Learned estimates of DFT results:

[ML-r2SCAN+rVV10 with HSE06 band edges] MgS(100) with a LaPd3(110) overlayer (remark: this method failed a lab check): ΦBn = 1.52 eV
[ML-HSE] K2LaYTe4 [P2/m], F on Te's site (remark: further charges may be stable): (0/+) CTL above the VBM = 1.97 eV
[ML-r2SCAN+U] NaCoF3 [Pm-3m, #221]: elastic shear modulus = 35.7 GPa
[ML-PBEsol+U] Cu2HgO4 [P-1, #2]: static dielectric constant κ = 13.0
[ML-r2SCAN+U+rVV10] BiAg3Co4O12 [Im-3, #204]: predicted band-gap energy = 0.83 eV
[ML-r²SCAN] LuW2C3 [P63/mmc, #194]: electrical resistivity at 300 K = 57 uOhm cm
[ML-r²SCAN] Sr3Sc2O7 [I4/mmm, #139]: elastic shear modulus = 58 GPa
[ML-r2SCAN+rVV10] Y(0001) contact to 1L SnO: work of separation without relaxation = 1.35 J/m2